Formula & Symmetry & Method & Result \\
\hline
Ca5Ga2 & No. 72 & ML-r2SCAN meta-GGA & G-modulus 19.5 GPa \\
brookite-type TiO2(110)/Cu(001) interface & - & ML-r²SCAN+rVV10 with HSE06 band edges & n-type Schottky barrier 0.39 eV \\
monolayer PtTe2 on Co(10-10) & - & ML-r²SCAN+rVV10 & unrelaxed work of separation W_sep 1.63 J/m^2 \\
Sc6V7C12 & R-3 & ML-r2SCAN meta-GGA & ΔHf -0.61 eV per atom \\